# Neural-network predictions for possibly hypothetical materials (not first-principles results)

an ML model of the study of a defect (r2SCAN, against HSE06's band edges, with one trapped carrier's self-interaction removed) predicts that a Mg atom occupying a Ga lattice site in InGa₃N₄ in Cm, #8 (remark: further charges may be stable) has an E_f(defect) at E_F = (E_V + E_C)/2 for the most favorable chemical potentials of 0.7 eV. ML-r2SCAN with HSE06 band edges predicts that a La atom occupying a Ba lattice site in Ba₂Y₂O₅ in C2/m, #12 (optimal growth conditions for forming the defect) (remark: further charges may be stable) has a midgap formation energy of -1.4 eV. ML-r2SCAN with HSE06 band edges gives a Tm atom occupying a Sr lattice site in SrO (strontium monoxide) in P6₃/mmc, #194 (optimal growth conditions for forming the defect) (remark: further charges may be stable) a midgap formation energy of -0.9 eV. an ML model of the study of a defect (r2SCAN, against HSE06's band edges, with one trapped carrier's self-interaction removed) predicts that an In atom occupying a Be lattice site in Be₃WN₄ in Pmn2₁, #31 (remark: further charges may be stable) has an E_f(defect) at E_F = (E_V + E_C)/2 for the most favorable chemical potentials of 1.4 eV. ML-r2SCAN+rVV10 with HSE06 band edges gives a Mg atom occupying a S lattice site in SrLaAgSe₂S in Cmcm, #63 (optimal growth conditions for forming the defect) (remark: further charges may be stable) a midgap formation energy of 3.7 eV. ML-r2SCAN with HSE06 band edges gives a H atom occupying a Sn lattice site in Ca₂SnO₄ (dicalcium stannate) in Pbam, #55 (optimal growth conditions for forming the defect) (remark: further charges may be stable) a midgap formation energy of 2.1 eV. ML-r2SCAN+rVV10 with HSE06 band edges gives a Ba vacancy in Ba₃Si₂Sb₄ in C2/c, #15 (optimal growth conditions for forming the defect) (remark: further charges may be stable) a midgap formation energy of 1.9 eV. ML-r2SCAN+rVV10 with HSE06 band edges predicts that interstitial Bi in Ca2MgBi2 in Cmc21 (in the growth that favours it most) (remark: further charges may be stable) has a midgap formation energy of 1.6 eV. ML-r2SCAN with HSE06 band edges gives interstitial Ti in CaTiO₃ (calcium titanium trioxide) in Pnma, #62 (optimal growth conditions for forming the defect) (remark: further charges may be stable) a midgap formation energy of -2.7 eV. an ML model of the study of a defect (r2SCAN, against HSE06's band edges) gives an Y atom occupying a Mg lattice site in Mg₉BeZn₂Se₁₂ in P4/mmm, #123 (remark: further charges may be stable) an E_f(defect) at E_F = (E_V + E_C)/2 for the most favorable chemical potentials of -0.2 eV. an ML model of the study of a defect (r2SCAN, against HSE06's band edges, with one trapped carrier's self-interaction removed) gives an Ag atom occupying a Be lattice site in Ta₆Be₃Al₆InO₂₈ in P1̄, #2 (remark: further charges may be stable) an E_f(defect) at E_F = (E_V + E_C)/2 for the most favorable chemical potentials of 1.8 eV. an ML model of the study of a defect (r2SCAN, against HSE06's band edges) predicts that an interstitial Al atom in Sr₂HfO₄ in I4/mmm, #139 (remark: further charges may be stable) has an E_f(defect) at E_F = (E_V + E_C)/2 for the most favorable chemical potentials of -0.1 eV.